Estimates, from a fitted model

Columns: ML-estimated incompressibility [GPa]; ML-estimated θ_D [K]; ML-estimated formation energy [eV/atom]; ML-estimated atomic volume [Å³]
MgBrF | 39.6 312 -2.82 18.7
Bi2WS6 | 35.0 200 -0.43 23
BaLaRhO4 | 120 356 -2.63 14.8
As0.6CNb2P0.4 | 221 537 -0.79 13.8
Ta0.8Nb0.2C0.994 | 336 619 -0.74 11.0
InTe4Pb | 29.8 151 -0.29 33
LiBrO4 | 24.3 303 -0.41 12.7
Ca2AlReH14 | 38.0 439 -0.25 9.2
CuC2Ag2N2 | 29.5 168 0.40 16.2
Mg0.98Mn0.02Cr2O4 | 193 636 -2.64 10.3
Nd3Mn5 | 59 232 -0.06 20
Mn2Cu0.35Hg1.65O7 | 74 260 -1.18 13.8
Ge2Te3 | 23.8 149 -0.12 31
Ba2CaAs2 | 32.8 197 -1.27 34
Cr5Si | 164 622 -0.16 11.8
YTa4P12 | 151 489 -0.73 16.1